The numbers that follow are not calculations or measurements: all are machine-learned estimates of what the specified method would give. Some random noise has been added.

Within the surrogate r2SCAN approximation, the dopant segregation energy (best interface site relative to the semiconductor interior, negative if the interface is preferred) for an interface between NiSi2 (fluorite type) and Ge(111) containing the Sn-on-Ge substitution (remark: an idealized interface) takes the value about -0.5 eV.
Turning to Ta(110) on fluorite-type CaF2(111) with 7.9 Si atoms per square nanometre between them (remark: not checked against measurements), the surrogate r2SCAN work of separation after relaxation amounts to 0.4 J/m2.
In surrogate HSE06, the pair dissociation energy (energy needed to split the neutral pair into isolated neutral defects) associated with a complex of Co on the Si sublattice and substitutional Sr on the Si site at nearest-neighbour separation in SiGe, ordered as zinc blende (the real alloy is random) is 0.8 eV.
Note that the surrogate HSE06 total neutral-cluster binding energy for a vacancy with one Ge and three Sb on neighbouring lattice sites in silicon is about 5.0 eV.
The pair binding energy (neutral charge states, negative if unbound) obtained with surrogate HSE06 for one Ta atom in place of a host Ga atom directly beside the Ti-on-Ga substitution in In0.5Ga0.5As, with In and Ga in alternate (001) planes (the real alloy is mostly random) is 0.5 eV.
Surrogate HSE06 puts the defect-pair binding energy for the centre in SrTiO3 (I4/mcm) resulting from the capture of an interstitial N atom by the V_O defect (remark: all defects neutral) at 5.5 eV.
Density functional theory with surrogate r2SCAN puts the work of separation after relaxation for an interface holding an amount of N equivalent to 0.42 ML between Rh(001) and delafossite-type PdCoO2(01-12) (remark: not checked against measurements) at about 1.2 J/m2.
For a system consisting of matlockite-type LaOBr(001) coated with Sn(100), with B at a coverage of 0.92 ML at the boundary (remark: not checked against measurements), the surrogate r2SCAN interfacial work of separation (both surfaces relaxed, impurity retained by the one that binds it more strongly) is 0.04 J/m².
The entry for the nearest-neighbour pair of Au occupying one Ge site and Au at a site normally held by Ge in SiGe records the surrogate HSE06 binding energy (separated minus paired, all defects neutral) as 0.45 eV.
Based on surrogate r2SCAN, the bulk-to-interface segregation energy for Nb (bcc) on Si(001) with interstitial B at the interface (remark: an idealized interface) is estimated at -4.14 eV.
For one Al atom in place of a host In atom in the first coordination shell of the Fe_i defect in InP, the binding energy (neutral pair relative to its separate neutral parts, positive if bound) expected from surrogate HSE06 is 0.5 eV.
Surrogate r2SCAN puts the best-site segregation energy for W at an interstitial site at the interface of RuB2 on Ge(001) (remark: an idealized interface) at about -3.2 eV.
